Approximate values from a learned model (not first-principles results)

Compound	Symmetry	Method	Minimum unscreened ħω_p over polarizations [eV]
Pt2FeAl intermetallic	Cmcm	ML-DFT (r2SCAN)	4.19
Hf2Ni3AgZr2 intermetallic	P3m1	ML-DFT (r2SCAN)	2.11
Mn5In3Ga3CuGe3	P2/m	ML-DFT (r2SCAN)	2.53
Sr2MgCo4Ga3 intermetallic	P-4m2	ML-DFT (r2SCAN)	1.75
rubidium palladium aluminum fluoride (Rb2Pd3AlF12)	R-3m	ML-DFT (r2SCAN)	0.10
Cu3Fe5 intermetallic	Cmmm	ML-DFT (r2SCAN)	6.44
VRh6Ge	P4/mmm	ML-DFT (r2SCAN)	4.16
LaNiHf4	Cmcm	ML-DFT (r2SCAN)	2.18
titanium iridium telluride (TiIr2Te2)	I4/mmm	ML-DFT (r2SCAN)	1.60
MgAgAl2 intermetallic	Cmcm	ML-DFT (r2SCAN)	5.44
Zr20Al5Se16S24	P63/mmc	ML-r²SCAN+rVV10	0.54
ScMg12 intermetallic	I4/mmm	ML-DFT (r2SCAN)	4.22
Zr2Fe3PtRh9	P4/mmm	ML-DFT (r2SCAN)	2.91
Ti4Mg3Pt2	C2/m	ML-DFT (r2SCAN)	1.76
LaGaAl9 intermetallic	P63/mmc	ML-DFT (r2SCAN)	5.15
Y4Pd15In intermetallic	P4/mmm	ML-DFT (r2SCAN)	3.02